Estimated by a model fitted to DFT

When a complex of a chlorine interstitial defect and a fluorine interstitial defect (Cl$_\text{i}$–F$_\text{i}$) in Ge is calculated with ML-predicted HSE, the binding energy (positive if they attract) (Fermi level at mid-gap) is 0.8 eV.